Output of a DFT surrogate for possibly hypothetical materials (not simulated directly).

When AgCuF11Nb2O3Rb3 (P4_2/mmc) is calculated with ML-r2SCAN+rVV10, the predicted band gap is 0.7 eV.